Machine-learning estimates, not calculations

Within surrogate HSE06, a lithium–nitrogen defect pair (Li(i)–N(i)) in hexagonal La2O3 (remark: shallow levels aren't counted) is found to have a transition level above valence band (+3/+2) of 1.78 eV.
Within ML-estimated HSE06, C on Hf's site next to Si on Hf's site in monoclinic HfO2 (space group P21/c) (remark: shallow levels aren't counted) is found to have a transition level above valence band (+3/+2) of 0.39 eV.
Within ML-estimated HSE06, a nitrogen–strontium defect pair (NO–SrGe) in tetragonal GeO2 (remark: shallow levels aren't counted) is found to have a transition level above valence band (0/-1) of 1.63 eV.
An yttrium–nickel defect pair (Y(Al)–Ni(i)) in 2H-AlN was studied in ML-predicted HSE06 (remark: shallow levels aren't counted), where its transition level above valence band (0/-1) equals 5.34 eV.
Within ML-estimated HSE06, interstitial Ni next to interstitial O in beta-Ga2O3 (space group C2/m) (remark: shallow levels aren't counted) is found to have a transition level above valence band (+2/0) of 2.21 eV.
A lutetium–nitrogen defect pair (LuW–NS) in 2H-WS2 (space group P63/mmc) was studied in ML-HSE06 (remark: shallow levels aren't counted), where its transition level above valence band (-1/-2) equals 0.85 eV.
A beryllium–phosphorus defect pair (BeZr–PZr) in baddeleyite (ZrO2) was studied in estimated HSE06 (remark: shallow levels aren't counted), where its transition level above valence band (+3/+2) equals 0.23 eV.